Surrogate-model predictions

- P6/mmm SrPd5(0001) on P-31m Ta2N(0001): ML-estimated r2SCAN+rVV10 ideal work of separation 5.66 J/m^2
- FeCo(110) on a MgTe₂(110) substrate: ML-estimated r2SCAN+rVV10 (remark: this method failed a lab check: work of separation) ideal work of separation 1.79 J/m^2
- I4/mmm TiAl3(112) on P6/mmm BaAg5(11-21): ML-estimated r2SCAN+rVV10 ideal work of separation 1.96 J/m^2
- Ta₂C(0001) on a NbB(111) substrate: ML-estimated r2SCAN+rVV10 ideal work of separation 5.3 J/m^2
- Co₃O₄(100) on a ZnSe(100) substrate: ML-estimated r2SCAN+rVV10 ideal work of separation 1.73 J/m^2
- MgBr₂(0001) on a CdTe(100) substrate: ML-estimated r2SCAN+rVV10 ideal work of separation 0.18 J/m^2
- SrRuO₃(010) on a ZrAl₃(001) substrate: ML-estimated r2SCAN+rVV10 ideal work of separation 4.82 J/m^2
- Pm-3m Ti3AlN(110) on I-42d AgAlSe2(101): ML-estimated r2SCAN+rVV10 (remark: this method failed a lab check: work of separation) ideal work of separation 2.66 J/m^2
- La(111) in contact with MnP-type IrSi(011): ML-estimated r2SCAN+rVV10 (remark: this method has passed no lab check, and failed one on pairs that react) ideal work of separation 3.44 J/m^2
- Cr(110) on a LaPd₃(111) substrate: ML-estimated r2SCAN+rVV10 ideal work of separation 3.11 J/m^2
- B₁₃C₂(01-12) on a Pd₇Se₂(10-1) substrate: ML-estimated r2SCAN+rVV10 ideal work of separation 3.75 J/m^2
- P213 RuSi(110) on Fm-3m K2Te(110): ML-estimated r2SCAN+rVV10 ideal work of separation 0.86 J/m^2
- IrGe₄(10-11) on a Pd₃Sn(110) substrate: ML-estimated r2SCAN+rVV10 ideal work of separation 2.8 J/m^2
- P6322 Ni3N(0001) on Fm-3m Mg2Sn(111): ML-estimated r2SCAN+rVV10 (remark: this method failed a lab check: work of separation) ideal work of separation 2.72 J/m^2
- Ga(010) in contact with SiO₂(100) (rutile type): ML-estimated r2SCAN+rVV10 (remark: this method failed a lab check: a work of adhesion's change between two substrates) ideal work of separation 0.24 J/m^2
- Rh(001) on PbWO4(001) (scheelite structure): ML-estimated r2SCAN+rVV10 (remark: this method failed a lab check: a work of adhesion's change between two substrates) ideal work of separation 1.18 J/m^2
- Fd-3m LaRu2(111) on P6/mmm ThNi2(10-11): ML-estimated r2SCAN+rVV10 ideal work of separation 2.75 J/m^2
- Nb(100) on a Ba₃SnO(100) substrate: ML-estimated r2SCAN+rVV10 ideal work of separation 1.82 J/m^2
- NbP(001) on a Hf₃AlN(001) substrate: ML-estimated r2SCAN+rVV10 ideal work of separation 3.91 J/m^2
- ScB₂(0001) on a HgCdTe₂(001) [zincblende (100)] substrate: ML-estimated r2SCAN+rVV10 (remark: this method failed a lab check: work of separation) ideal work of separation 2.17 J/m^2
- HfB₂(0001) on a KLaO₂(10-14) substrate: ML-estimated r2SCAN+rVV10 (remark: this method failed a lab check: work of separation) ideal work of separation 0.95 J/m^2
- CoPt(101) on a K₂PtCl₄(201) substrate: ML-estimated r2SCAN+rVV10 (remark: this method failed a lab check: work of separation) ideal work of separation 0.46 J/m^2
- Cu₂SnTe₃(101) on a hexagonal MoTe₂(0001) substrate: ML-estimated r2SCAN+rVV10 (remark: this method failed a lab check: work of separation) ideal work of separation 0.38 J/m^2
- MnIr(112) on a Nb₄O₅(100) substrate: ML-estimated r2SCAN+rVV10 ideal work of separation 3.63 J/m^2
- I-42d CdGeAs2(101) on R3m GeTe(11-20): ML-estimated r2SCAN+rVV10 ideal work of separation 0.47 J/m^2
- YSi(010) on a BaMg₂P₂(10-11) substrate: ML-estimated r2SCAN+rVV10 (remark: this method failed a lab check: work of separation) ideal work of separation 1.19 J/m^2
- SiTe₂(10-10) on a PdCoO₂(0001) substrate: ML-estimated r2SCAN+rVV10 ideal work of separation 2.66 J/m^2
- BaGeO₃(001) on a SrAgP(10-14) substrate: ML-estimated r2SCAN+rVV10 ideal work of separation 0.7 J/m^2
- Gd₂BiO₂(001) on a LaPd₃(100) substrate: ML-estimated r2SCAN+rVV10 ideal work of separation 3.23 J/m^2
- P63/m Si3N4(11-20) on C2/m As2Te3(201): ML-estimated r2SCAN+rVV10 ideal work of separation 0.95 J/m^2
- YAg(110) on a TmTl(111) substrate: ML-estimated r2SCAN+rVV10 ideal work of separation 1.94 J/m^2
- VTc(111) on a BeSe(100) substrate: ML-estimated r2SCAN+rVV10 (remark: this method failed a lab check: work of separation) ideal work of separation 2.33 J/m^2